Estimated by a model fitted to DFT

β-ThCl₄(101) grown on tetragonal AgAlSe₂(110) by ML-predicted r2SCAN+rVV10 => work of separation 0.46 J/m²
face-centered cubic Au(111) grown on cubic GaSb(100) by ML-predicted r2SCAN+rVV10 (remark: this method failed a lab check: work of separation) => work of separation 1.38 J/m²
orthorhombic Nb₂C(100) grown on orthorhombic V₃B₄(001) by ML-predicted r2SCAN+rVV10 => work of separation 4.8 J/m²
R-3m Bi(0001) on P6/mmm ZrB2(11-20) by ML-predicted r2SCAN+rVV10 => work of separation 1.38 J/m²